Surrogate-model predictions

When the face-centered cubic Rh(110)/hexagonal Na3Sb(0001) interface is calculated with ML-predicted r²SCAN+rVV10 (remark: this method failed a lab check: work of separation), the work of separation W_sep is 1.59 J m-2.
We ran ML-predicted r²SCAN+rVV10 on Ca(001) on LaScO3(010) (orthorhombic perovskite structure) (remark: this method failed a lab check: a work of adhesion's change between two substrates) and found that its work of separation W_sep is 1.72 J m-2.